Machine-learning estimates for real and hypothetical materials (not simulated directly).

CaTiO$_{3}$/YAlO$_{3}$ interface grown on Ba$_{0.5}$Pb$_{0.5}$SnO$_{3}$(001); an ML model of a dielectric-dependent hybrid + SOC (remark: this method failed a lab check); valence-band edge of CaTiO$_{3}$ above that of YAlO$_{3}$ 0.38 eV
β-(In$_{0.25}$Ga$_{0.75}$)$_{2}$O$_{3}$/β-(In$_{0.125}$Ga$_{0.875}$)$_{2}$O$_{3}$ interface grown on β-Al$_{0.5}$In$_{0.25}$Ga$_{1.25}$O$_{3}$(001); an ML model of a dielectric-dependent hybrid + SOC (remark: this method failed a lab check); valence-band edge of β-In$_{0.5}$Ga$_{1.5}$O$_{3}$ above that of β-In$_{0.25}$Ga$_{1.75}$O$_{3}$ 0.10 eV
PbTi$_{0.5}$Ge$_{0.5}$O$_{3}$/KTa$_{0.75}$Nb$_{0.25}$O$_{3}$ interface grown on Ba$_{0.5}$Pb$_{0.5}$TiO$_{3}$(001); an ML model of a dielectric-dependent hybrid + SOC (remark: this method failed a lab check); valence-band edge of PbTi$_{0.5}$Ge$_{0.5}$O$_{3}$ above that of KTa$_{0.75}$Nb$_{0.25}$O$_{3}$ 0.96 eV
PbSn$_{0.75}$Ti$_{0.25}$O$_{3}$/LaGaO$_{3}$ interface grown on GdScO$_{3}$(001); an ML model of a dielectric-dependent hybrid + SOC (remark: this method failed a lab check); valence-band edge of PbSn$_{0.75}$Ti$_{0.25}$O$_{3}$ above that of LaGaO$_{3}$ 0.71 eV
Ba$_{0.5}$Sr$_{0.5}$Sn$_{0.5}$Ti$_{0.5}$O$_{3}$/PbHfO$_{3}$ interface grown on SrTiO$_{3}$(001); an ML model of a dielectric-dependent hybrid + SOC (remark: this method failed a lab check); valence-band edge of Ba$_{0.5}$Sr$_{0.5}$Sn$_{0.5}$Ti$_{0.5}$O$_{3}$ above that of PbHfO$_{3}$ -1.20 eV
NaTa0.25Nb0.75O3/LaAl0.5Sc0.5O3 on KTa0.5Nb0.5O3(001); an ML model of a dielectric-dependent hybrid + SOC (remark: this method failed a lab check); valence-band edge of NaTa$_{0.25}$Nb$_{0.75}$O$_{3}$ above that of LaAl$_{0.5}$Sc$_{0.5}$O$_{3}$ 0.15 eV
YAl0.25In0.75O3/SrZr0.75Hf0.25O3 on Ca0.5Pb0.5HfO3(001); an ML model of a dielectric-dependent hybrid + SOC (remark: this method failed a lab check); valence-band edge of YAl$_{0.25}$In$_{0.75}$O$_{3}$ above that of SrZr$_{0.75}$Hf$_{0.25}$O$_{3}$ 0.67 eV
SrGeO$_{3}$/BaZr$_{0.5}$Sn$_{0.5}$O$_{3}$ interface grown on SrTiO$_{3}$(001); an ML model of a dielectric-dependent hybrid + SOC (remark: this method failed a lab check); valence-band edge of SrGeO$_{3}$ above that of BaZr$_{0.5}$Sn$_{0.5}$O$_{3}$ 0.47 eV
SrZrO$_{3}$/PbSnO$_{3}$ interface grown on Sr$_{0.5}$Ca$_{0.5}$Zr$_{0.75}$Ti$_{0.25}$O$_{3}$(001); an ML model of a dielectric-dependent hybrid + SOC (remark: this method failed a lab check); valence-band edge of SrZrO$_{3}$ above that of PbSnO$_{3}$ -1.01 eV
β-Al0.5In0.5GaO3/β-In0.25Ga1.75O3 on β-Al0.25In0.25Ga1.5O3(010); an ML model of a dielectric-dependent hybrid + SOC (remark: this method failed a lab check); valence-band edge of β-Al$_{0.5}$In$_{0.5}$GaO$_{3}$ above that of β-In$_{0.25}$Ga$_{1.75}$O$_{3}$ 0.23 eV
PbZr$_{0.25}$Ti$_{0.75}$O$_{3}$/BiScO$_{3}$ interface grown on La$_{0.5}$Y$_{0.5}$Ga$_{0.25}$Sc$_{0.75}$O$_{3}$(001); an ML model of a dielectric-dependent hybrid + SOC (remark: this method failed a lab check); valence-band edge of PbZr$_{0.25}$Ti$_{0.75}$O$_{3}$ above that of BiScO$_{3}$ 0.11 eV
BaHf0.25Sn0.75O3/PbSnO3 on BaHf0.25Sn0.75O3(001); an ML model of a dielectric-dependent hybrid + SOC (remark: this method failed a lab check); valence-band edge of BaHf$_{0.25}$Sn$_{0.75}$O$_{3}$ above that of PbSnO$_{3}$ -0.92 eV
NaNbO$_{3}$/KTa$_{0.25}$Nb$_{0.75}$O$_{3}$ interface grown on PrScO$_{3}$(001); an ML model of a dielectric-dependent hybrid + SOC (remark: this method failed a lab check); valence-band edge of NaNbO$_{3}$ above that of KTa$_{0.25}$Nb$_{0.75}$O$_{3}$ 0.06 eV
Y$_{0.5}$Bi$_{0.5}$Al$_{0.75}$Sc$_{0.25}$O$_{3}$/CaHfO$_{3}$ interface grown on SrTiO$_{3}$(001); an ML model of a dielectric-dependent hybrid + SOC (remark: this method failed a lab check); valence-band edge of Y$_{0.5}$Bi$_{0.5}$Al$_{0.75}$Sc$_{0.25}$O$_{3}$ above that of CaHfO$_{3}$ 1.16 eV
PbZr0.25Ti0.75O3/PbTiO3 on GdScO3(001); an ML model of a dielectric-dependent hybrid + SOC (remark: this method failed a lab check); valence-band edge of PbZr$_{0.25}$Ti$_{0.75}$O$_{3}$ above that of PbTiO$_{3}$ -0.12 eV
β-(Al$_{0.125}$Ga$_{0.875}$)$_{2}$O$_{3}$/β-Al$_{1.25}$In$_{0.25}$Ga$_{0.5}$O$_{3}$ interface grown on β-Al$_{0.5}$Ga$_{1.5}$O$_{3}$($\bar{2}$01); an ML model of a dielectric-dependent hybrid + SOC (remark: this method failed a lab check); valence-band edge of β-Al$_{0.25}$Ga$_{1.75}$O$_{3}$ above that of β-Al$_{1.25}$In$_{0.25}$Ga$_{0.5}$O$_{3}$ 0.06 eV
CaSnO$_{3}$/BaHf$_{0.25}$Ti$_{0.75}$O$_{3}$ interface grown on La$_{0.5}$Y$_{0.5}$ScO$_{3}$(001); an ML model of a dielectric-dependent hybrid + SOC (remark: this method failed a lab check); valence-band edge of CaSnO$_{3}$ above that of BaHf$_{0.25}$Ti$_{0.75}$O$_{3}$ -0.79 eV
PbHfO$_{3}$/NaSbO$_{3}$ interface grown on BiInO$_{3}$(001); an ML model of a dielectric-dependent hybrid + SOC (remark: this method failed a lab check); valence-band edge of PbHfO$_{3}$ above that of NaSbO$_{3}$ 1.17 eV
β-Al0.25In0.25Ga1.5O3/β-In0.25Ga1.75O3 on β-Al0.5Ga1.5O3(001); an ML model of a dielectric-dependent hybrid + SOC (remark: this method failed a lab check); valence-band edge of β-Al$_{0.25}$In$_{0.25}$Ga$_{1.5}$O$_{3}$ above that of β-In$_{0.25}$Ga$_{1.75}$O$_{3}$ 0.00 eV
Y$_{0.5}$Bi$_{0.5}$Sc$_{0.5}$In$_{0.5}$O$_{3}$/KTa$_{0.75}$Nb$_{0.25}$O$_{3}$ interface grown on AgTaO$_{3}$(001); an ML model of a dielectric-dependent hybrid + SOC (remark: this method failed a lab check); valence-band edge of Y$_{0.5}$Bi$_{0.5}$Sc$_{0.5}$In$_{0.5}$O$_{3}$ above that of KTa$_{0.75}$Nb$_{0.25}$O$_{3}$ 1.06 eV
K$_{0.5}$Na$_{0.5}$NbO$_{3}$/LaAlO$_{3}$ interface grown on KTaO$_{3}$(001); an ML model of a dielectric-dependent hybrid + SOC (remark: this method failed a lab check); valence-band edge of K$_{0.5}$Na$_{0.5}$NbO$_{3}$ above that of LaAlO$_{3}$ 0.04 eV
PbZr0.25Hf0.75O3/SrTiO3 on BaTiO3(001); an ML model of a dielectric-dependent hybrid + SOC (remark: this method failed a lab check); valence-band edge of PbZr$_{0.25}$Hf$_{0.75}$O$_{3}$ above that of SrTiO$_{3}$ 0.49 eV
β-(Al$_{0.125}$Ga$_{0.875}$)$_{2}$O$_{3}$/β-Ga$_{2}$O$_{3}$ interface grown on β-Al$_{0.75}$In$_{0.5}$Ga$_{0.75}$O$_{3}$($\bar{2}$01); an ML model of a dielectric-dependent hybrid + SOC (remark: this method failed a lab check); valence-band edge of β-Al$_{0.25}$Ga$_{1.75}$O$_{3}$ above that of β-Ga$_{2}$O$_{3}$ 0.00 eV
β-AlIn$_{0.5}$Ga$_{0.5}$O$_{3}$/β-Al$_{1.25}$In$_{0.5}$Ga$_{0.25}$O$_{3}$ interface grown on β-Al$_{1.25}$In$_{0.25}$Ga$_{0.5}$O$_{3}$(001); an ML model of a dielectric-dependent hybrid + SOC (remark: this method failed a lab check); valence-band edge of β-AlIn$_{0.5}$Ga$_{0.5}$O$_{3}$ above that of β-Al$_{1.25}$In$_{0.5}$Ga$_{0.25}$O$_{3}$ 0.13 eV
Ba$_{0.5}$Pb$_{0.5}$Hf$_{0.25}$Sn$_{0.75}$O$_{3}$/Sr$_{0.5}$Pb$_{0.5}$Sn$_{0.75}$Ti$_{0.25}$O$_{3}$ interface grown on Ba$_{0.5}$Pb$_{0.5}$Hf$_{0.75}$Ge$_{0.25}$O$_{3}$(001); an ML model of a dielectric-dependent hybrid + SOC (remark: this method failed a lab check); valence-band edge of Ba$_{0.5}$Pb$_{0.5}$Hf$_{0.25}$Sn$_{0.75}$O$_{3}$ above that of Sr$_{0.5}$Pb$_{0.5}$Sn$_{0.75}$Ti$_{0.25}$O$_{3}$ -0.44 eV
PbHfO$_{3}$/BaTiO$_{3}$ interface grown on PbZr$_{0.75}$Sn$_{0.25}$O$_{3}$(001); an ML model of a dielectric-dependent hybrid + SOC (remark: this method failed a lab check); valence-band edge of PbHfO$_{3}$ above that of BaTiO$_{3}$ 0.42 eV
β-Al$_{0.5}$In$_{0.25}$Ga$_{1.25}$O$_{3}$/β-(Al$_{0.375}$Ga$_{0.625}$)$_{2}$O$_{3}$ interface grown on β-Al$_{0.5}$Ga$_{1.5}$O$_{3}$($\bar{2}$01); an ML model of a dielectric-dependent hybrid + SOC (remark: this method failed a lab check); valence-band edge of β-Al$_{0.5}$In$_{0.25}$Ga$_{1.25}$O$_{3}$ above that of β-Al$_{0.75}$Ga$_{1.25}$O$_{3}$ 0.31 eV
K0.5Na0.5TaO3/Sr0.5Pb0.5Zr0.5Ti0.5O3 on PbHfO3(001); an ML model of a dielectric-dependent hybrid + SOC (remark: this method failed a lab check); valence-band edge of K$_{0.5}$Na$_{0.5}$TaO$_{3}$ above that of Sr$_{0.5}$Pb$_{0.5}$Zr$_{0.5}$Ti$_{0.5}$O$_{3}$ -0.73 eV
KTa0.25Nb0.75O3/K0.5Ag0.5NbO3 on CaHfO3(001); an ML model of a dielectric-dependent hybrid + SOC (remark: this method failed a lab check); valence-band edge of KTa$_{0.25}$Nb$_{0.75}$O$_{3}$ above that of K$_{0.5}$Ag$_{0.5}$NbO$_{3}$ -0.32 eV
KTaO$_{3}$/Ba$_{0.5}$Sr$_{0.5}$TiO$_{3}$ interface grown on Sr$_{0.5}$Pb$_{0.5}$SnO$_{3}$(001); an ML model of a dielectric-dependent hybrid + SOC (remark: this method failed a lab check); valence-band edge of KTaO$_{3}$ above that of Ba$_{0.5}$Sr$_{0.5}$TiO$_{3}$ -0.32 eV
LaSc0.5In0.5O3/Ba0.5Sr0.5HfO3 on SrTiO3(001); an ML model of a dielectric-dependent hybrid + SOC (remark: this method failed a lab check); valence-band edge of LaSc$_{0.5}$In$_{0.5}$O$_{3}$ above that of Ba$_{0.5}$Sr$_{0.5}$HfO$_{3}$ 0.48 eV
BiScO$_{3}$/BaZr$_{0.75}$Ti$_{0.25}$O$_{3}$ interface grown on PbZrO$_{3}$(001); an ML model of a dielectric-dependent hybrid + SOC (remark: this method failed a lab check); valence-band edge of BiScO$_{3}$ above that of BaZr$_{0.75}$Ti$_{0.25}$O$_{3}$ 0.76 eV